A fitted model's guesses for materials that may not exist (not simulated directly):

With ML-r2SCAN, we obtain for tetragonal TbAgSb2 (terbium silver antimonide) (space group P4/nmm) a mean linear CTE at 300 K of 16 ppm/K.

With ML-r²SCAN, quasi-harmonic to first order, we obtain for cubic Ga6Ge6SbTb4 (space group Im-3m) an αV/3 at 300 K (r2SCAN) of 18 ppm/K.

With ML-r2SCAN, we obtain for D022 Ga3Ta a mean linear CTE at 300 K of 11 ppm/K.

With ML-r2SCAN, we obtain for hexagonal GePY (space group P-6m2) a mean linear CTE at 300 K of 14 ppm/K.

With ML-r2SCAN, we obtain for cubic CoGaSbSi (space group Fm-3m) a mean linear CTE at 300 K of 15 ppm/K.

Calculations on cubic Laves phase HoRh2 with ML-r²SCAN, quasi-harmonic to first order yield an αV/3 at 300 K (r2SCAN) of 9 ppm/K.

With ML-r²SCAN, quasi-harmonic to first order, we obtain for monoclinic Tm-Pt compound Tm5Pt2 (space group C2/c) an αV/3 at 300 K (r2SCAN) of 11 ppm/K.

With ML-r2SCAN, we obtain for orthorhombic Ni-Ir compound NiIr5 (space group Cmmm) a mean linear CTE at 300 K of 7 ppm/K.